{"formula": "Mn3Si4", "sg": "#71", "xc": "ML-r2SCAN meta-GGA", "remark": "without LO-TO splitting", "highest-frequency Γ mode without LO–TO splitting [cm⁻¹]": 481}
{"formula": "BaCaMnSe3", "sg": "#139", "xc": "ML-r2SCANh", "remark": "without LO-TO splitting", "highest-frequency Γ mode without LO–TO splitting [cm⁻¹]": 261}
{"formula": "Mg4ZnSe5", "sg": "R3m", "xc": "ML-r2SCAN+rVV10", "remark": "without LO-TO splitting", "highest-frequency Γ mode without LO–TO splitting [cm⁻¹]": 334}
{"formula": "BaSrMnH3F3", "sg": "P312", "xc": "ML-r2SCAN+U", "remark": "without LO-TO splitting", "highest-frequency Γ mode without LO–TO splitting [cm⁻¹]": 1197}
{"formula": "La6MgSc3Ag8Ge", "sg": "Fm-3m", "xc": "ML-r2SCAN meta-GGA", "remark": "without LO-TO splitting", "highest-frequency Γ mode without LO–TO splitting [cm⁻¹]": 192}
{"formula": "CaMnBF7", "sg": "#2", "xc": "ML-r2SCAN+U", "remark": "without LO-TO splitting", "highest-frequency Γ mode without LO–TO splitting [cm⁻¹]": 1083}
{"formula": "V2GePb2O8", "sg": "#69", "xc": "ML-r2SCAN meta-GGA", "remark": "without LO-TO splitting", "highest-frequency Γ mode without LO–TO splitting [cm⁻¹]": 905}
{"formula": "C15H17NO", "sg": "#4", "xc": "ML-r2SCAN meta-GGA", "remark": "without LO-TO splitting", "highest-frequency Γ mode without LO–TO splitting [cm⁻¹]": 3178}
{"formula": "Rh2(SO4)3", "sg": "R-3", "xc": "ML-r2SCAN meta-GGA", "remark": "without LO-TO splitting", "highest-frequency Γ mode without LO–TO splitting [cm⁻¹]": 1243}
{"formula": "BaAg2VSe4", "sg": "#23", "xc": "ML-r2SCAN meta-GGA", "remark": "without LO-TO splitting", "highest-frequency Γ mode without LO–TO splitting [cm⁻¹]": 307}
{"formula": "EuMg2CuO4", "sg": "#1", "xc": "ML-r2SCAN+U", "remark": "without LO-TO splitting", "highest-frequency Γ mode without LO–TO splitting [cm⁻¹]": 654}
{"formula": "AgAlTeS", "sg": "#9", "xc": "ML-r2SCANh", "remark": "without LO-TO splitting", "highest-frequency Γ mode without LO–TO splitting [cm⁻¹]": 422}
{"formula": "Zn5AlN4", "sg": "I212121", "xc": "ML-r2SCAN meta-GGA", "remark": "without LO-TO splitting", "highest-frequency Γ mode without LO–TO splitting [cm⁻¹]": 726}
{"formula": "Y9In4Bi2O20", "sg": "#3", "xc": "ML-r2SCAN meta-GGA", "remark": "without LO-TO splitting", "highest-frequency Γ mode without LO–TO splitting [cm⁻¹]": 621}
{"formula": "MoH16C8Te2Br2", "sg": "#2", "xc": "ML-r2SCAN+rVV10", "remark": "without LO-TO splitting", "highest-frequency Γ mode without LO–TO splitting [cm⁻¹]": 3025}
{"formula": "K2TeO3S", "sg": "#12", "xc": "ML-r2SCAN meta-GGA", "remark": "without LO-TO splitting", "highest-frequency Γ mode without LO–TO splitting [cm⁻¹]": 1003}
{"formula": "Sn3Te4", "sg": "Pm-3m", "xc": "ML-r2SCAN+rVV10", "remark": "without LO-TO splitting", "highest-frequency Γ mode without LO–TO splitting [cm⁻¹]": 131}
{"formula": "CsGd2Li3Se5", "sg": "#63", "xc": "ML-r2SCAN+rVV10", "remark": "without LO-TO splitting", "highest-frequency Γ mode without LO–TO splitting [cm⁻¹]": 381}
{"formula": "Cd4MgS5", "sg": "#36", "xc": "ML-r2SCAN meta-GGA", "remark": "without LO-TO splitting", "highest-frequency Γ mode without LO–TO splitting [cm⁻¹]": 344}
{"formula": "Ba6Mg3Ga4Ge8", "sg": "#146", "xc": "ML-r2SCAN meta-GGA", "remark": "without LO-TO splitting", "highest-frequency Γ mode without LO–TO splitting [cm⁻¹]": 266}
{"formula": "CaAg3HfTa3O12", "sg": "#161", "xc": "ML-r2SCAN meta-GGA", "remark": "without LO-TO splitting", "highest-frequency Γ mode without LO–TO splitting [cm⁻¹]": 925}
{"formula": "Mg4Ti2Ni6Ge2O19", "sg": "#9", "xc": "ML-r2SCAN meta-GGA", "remark": "without LO-TO splitting", "highest-frequency Γ mode without LO–TO splitting [cm⁻¹]": 744}
{"formula": "Li2In2GeS6", "sg": "#9", "xc": "ML-r2SCAN meta-GGA", "remark": "without LO-TO splitting", "highest-frequency Γ mode without LO–TO splitting [cm⁻¹]": 428}
{"formula": "Mg2RhIrO6", "sg": "#146", "xc": "ML-r2SCAN meta-GGA", "remark": "without LO-TO splitting", "highest-frequency Γ mode without LO–TO splitting [cm⁻¹]": 665}
{"formula": "Li3UN3", "sg": "#221", "xc": "ML-r2SCAN meta-GGA", "remark": "without LO-TO splitting", "highest-frequency Γ mode without LO–TO splitting [cm⁻¹]": 552}
{"formula": "CaMgGe", "sg": "#193", "xc": "ML-r2SCAN meta-GGA", "remark": "without LO-TO splitting", "highest-frequency Γ mode without LO–TO splitting [cm⁻¹]": 293}
{"formula": "Ag2PtF6", "sg": "#148", "xc": "ML-r2SCAN+rVV10", "remark": "without LO-TO splitting", "highest-frequency Γ mode without LO–TO splitting [cm⁻¹]": 586}
{"formula": "ZrZnGeB4O10", "sg": "P-1", "xc": "ML-r2SCAN+D4", "remark": "without LO-TO splitting", "highest-frequency Γ mode without LO–TO splitting [cm⁻¹]": 1440}
{"formula": "Ge3MoV4O16", "sg": "#10", "xc": "ML-r2SCAN+U", "remark": "without LO-TO splitting", "highest-frequency Γ mode without LO–TO splitting [cm⁻¹]": 829}
{"formula": "RbC2N5", "sg": "C2/c", "xc": "ML-r2SCAN meta-GGA", "remark": "without LO-TO splitting", "highest-frequency Γ mode without LO–TO splitting [cm⁻¹]": 2227}
{"formula": "Cs3Ba3V5O17", "sg": "#6", "xc": "ML-r2SCAN meta-GGA", "remark": "without LO-TO splitting", "highest-frequency Γ mode without LO–TO splitting [cm⁻¹]": 949}
{"formula": "KRaEuWO6", "sg": "C2/m", "xc": "ML-r2SCAN meta-GGA", "remark": "without LO-TO splitting", "highest-frequency Γ mode without LO–TO splitting [cm⁻¹]": 839}